According to ML-r2SCAN meta-GGA, amorphous P65W23Sc12 (remark: a learned potential made the glass) has a ρ of 6.84 g/cm^3.